Approximate values: calculated results with some random noise added.

Turning to the Al0.8125Ga0.1875N–AlN heterointerface, strained to AlN (0001) (remark: this method failed a lab check: barrier for holes), the approximate HSE06+SOC ΔEv (Al0.8125Ga0.1875N relative to AlN) amounts to about 0.17 eV.
Approximate dielectric-dependent hybrid+SOC puts the ΔEc (PbHf0.25Ge0.75O3 relative to KTaO3) for KTaO3/PbHf0.25Ge0.75O3 on KTaO3(001) (remark: this method failed a lab check: barrier for electrons) at about 0.16 eV.
In this work, the metastable (+1/0) donor level above the valence band for Ga on Sn's site next to a vacancy of O in alpha-SnO (P4/nmm) at the approximate r2SCAN level is 0.29 eV.
We consider Cd on Ga's site next to Li on Ga's site in wurtzite GaN (P63mc) (remark: the host may rearrange around Cd_Ga–Li_Ga(0)), for which the approximate HSE06 Eb for neutral defects (isolated defects minus complex) is about 0.4 eV.
For the metastable (+1/0) donor level below the conduction band of the O-Ge pair (ON–GeAl) in wurtzite AlN (P6_3mc, hexagonal), approximate HSE06 yields 2.72 eV.
Checked the approximate r2SCAN energy of the Ga-site substitutional defect in the fourth atomic layer on the GaAs side, relative to the primary interface site for Fe_Ga or Fe_In at the In0.5Ga0.5P/GaAs(001) interface (1.56×10¹⁴ cm⁻²) and got 0.14 eV.
Method: approximate r2SCAN+rVV10; property: work of separation per unit area; structure: hexagonal MnAs(10-10) on trigonal Ag2F(10-10); value: 1.1 J m-2.
Note on a-Y0.6Mg0.4O0.79N0.34 in contact with 4H-SiC (remark: a learned potential made the glass): ΔEv (4H-SiC relative to Y0.6Mg0.4O0.79N0.34) with approximate r2SCAN with hybrid band edges is 1.86 eV.
Within the approximate r2SCAN approximation, the ΔE for impurity transfer (bulk Ge → bulk GaAs) for O as an interstitial at the interface of GaAs on Ge(001) (1.55×10¹⁴ per cm²) (remark: a nearly equal site gives another shift) takes the value 0.47 eV.
Note on Mg on Al's site next to N on O's site in θ-Al2O3 (C2/m): Eb for (Mg_Al-N_O)′ from Mg_Al′ + N_O^{×} (isolated defects minus complex) with approximate HSE06 is about 0.16 eV.
If you need the work of separation per unit area for monoclinic TaS3(10-1) on hexagonal CdS(11-20) (remark: this method failed a lab check: work of separation), approximate r2SCAN+rVV10 gives 0.86 J m-2.
System: S on C's site next to S on C's site in C (Fd-3m) (remark: S_C–S_C(+3) may not be converged); functional: approximate HSE06; Eb for p-type limit, EF = Ev (isolated defects minus complex): about -4.50 eV.
We consider diffusion of the Re_Co-V_Co complex in hcp Co (P6_3/mmc, hexagonal), for which the approximate r2SCAN diffusional activation energy is about 2.54 eV.
Evaluating the E_seg at the most stable site for Mn-doped W at 400 K with approximate r2SCAN gives -1.1 eV.
Going by approximate r2SCAN+rVV10 with HSE06 band edges, the ΔEv (BiBrTe relative to CaI2) for CaI2/BiBrTe bilayer (remark: this method failed a lab check: barrier for holes) should be 1.5 eV.
Next is Zr migration by the interstitial mechanism in LaAlO3 (R-3c, rhombohedral, charge +2, unpaired electrons: 2) (remark: In HSE06 the form with 0 unpaired electrons is 0.20 eV lower, and its own barrier is 2.22 eV), where approximate HSE06 puts the three-dimensional migration energy at about 1.6 eV.
For reference, the approximate r2SCAN+rVV10 with HSE06 band edges ΔEc (WSe2 relative to GaSe) for WSe2/GaSe bilayer is about -0.7 eV.
